Estimated by a model fitted to DFT

{"compound": "Y4C5(100) [Pbam] deposited on SrWO4(001) [I4_1/a]", "method": "ML-estimated r2SCAN+rVV10", "remark": "this method failed a lab check: work of separation", "work of separation [J/m²]": 1.15}
{"compound": "Hf(0001) on RhSi(110) (FeSi structure)", "method": "ML-estimated r2SCAN+rVV10", "remark": "this method has passed no lab check, and failed one on pairs that react", "work of separation [J/m²]": 3.94}
{"compound": "Al(111) [Fm-3m] deposited on SiO2(100) [I-42d]", "method": "ML-estimated r2SCAN+rVV10", "remark": "this method failed a lab check: work of separation", "work of separation [J/m²]": 1.9}
{"compound": "ZrMo2(110) [Fd-3m] deposited on Zr5Te4(100) [I4/m]", "method": "ML-estimated r2SCAN+rVV10", "work of separation [J/m²]": 2.02}
{"compound": "V2B3(010) [Cmcm] deposited on LiRhO2(0001) [R-3m]", "method": "ML-estimated r2SCAN+rVV10", "remark": "this method failed a lab check: work of separation", "work of separation [J/m²]": 1.5}
{"compound": "ZnSe(110) [F-43m] deposited on GaN(110) [F-43m]", "method": "ML-estimated r2SCAN+rVV10", "work of separation [J/m²]": 0.79}
{"compound": "LaMg2(111) [Fd-3m] deposited on AgScO2(0001) [R-3m]", "method": "ML-estimated r2SCAN+rVV10", "remark": "this method failed a lab check: work of separation", "work of separation [J/m²]": 3.6}
{"compound": "Rh2P(111) [Fm-3m] deposited on Co(110) [Fm-3m]", "method": "ML-estimated r2SCAN+rVV10", "work of separation [J/m²]": 3.82}
{"compound": "Cs2TeBr6(100) [Fm-3m] deposited on PdS2(001) [Pbca]", "method": "ML-estimated r2SCAN+rVV10", "work of separation [J/m²]": 0.19}
{"compound": "K(110) [Im-3m] deposited on NbB2(10-11) [P6/mmm]", "method": "ML-estimated r2SCAN+rVV10", "work of separation [J/m²]": 1.04}
{"compound": "Pm-3m TbMg(111) on R-3m Ba3P2O8(0001)", "method": "ML-estimated r2SCAN+rVV10", "remark": "this method failed a lab check: work of separation", "work of separation [J/m²]": 1.17}
{"compound": "Zr2InN(0001) [P6_3/mmc] deposited on YScO3(100) [Pnma]", "method": "ML-estimated r2SCAN+rVV10", "remark": "this method failed a lab check: work of separation", "work of separation [J/m²]": 2.29}
{"compound": "ScPt(110) [Pm-3m] deposited on GaAs(110) [F-43m]", "method": "ML-estimated r2SCAN+rVV10", "remark": "this method failed a lab check: work of separation", "work of separation [J/m²]": 1.88}
{"compound": "F-43m CdSe(100) on F-43m HfPdSn(100)", "method": "ML-estimated r2SCAN+rVV10", "work of separation [J/m²]": 1.9}
{"compound": "WTe2(001) [Pmn2_1] deposited on KDyS2(0001) [R-3m]", "method": "ML-estimated r2SCAN+rVV10", "remark": "this method failed a lab check: work of separation", "work of separation [J/m²]": 0.23}
{"compound": "BaNiO3(10-10) [P6_3/mmc] deposited on BeO(0001)A [P6_3mc]", "method": "ML-estimated r2SCAN+rVV10", "work of separation [J/m²]": 0.94}
{"compound": "FePd(001) [P4/mmm] deposited on NdCd(110) [Pm-3m]", "method": "ML-estimated r2SCAN+rVV10", "work of separation [J/m²]": 2.95}
{"compound": "Pt(111) [Fm-3m] deposited on Pt2Ge3(100) [Pnma]", "method": "ML-estimated r2SCAN+rVV10", "work of separation [J/m²]": 3.66}
{"compound": "P6/mmm NbB2(10-11) on Fm-3m ScSb(100)", "method": "ML-estimated r2SCAN+rVV10", "work of separation [J/m²]": 1.85}
{"compound": "Cmcm TiSi2(001) on C2/m MgMoO4(110)", "method": "ML-estimated r2SCAN+rVV10", "remark": "this method failed a lab check: work of separation", "work of separation [J/m²]": 0.59}
{"compound": "CoSn2(110) [I4/mcm] deposited on GaS(0001) [P6_3/mmc]", "method": "ML-estimated r2SCAN+rVV10", "remark": "this method failed a lab check: work of separation", "work of separation [J/m²]": 0.28}
{"compound": "Au(100) [Fm-3m] deposited on Pt(111) [Fm-3m]", "method": "ML-estimated r2SCAN+rVV10", "work of separation [J/m²]": 3.09}
{"compound": "BaCl2(100) [Pnma] deposited on CdTe(100) [F-43m]", "method": "ML-estimated r2SCAN+rVV10", "work of separation [J/m²]": 0.45}
{"compound": "film of CuAu(101) on CrB-structured YSi(010)", "method": "ML-estimated r2SCAN+rVV10", "remark": "this method has passed no lab check, and failed one on pairs that react", "work of separation [J/m²]": 2.31}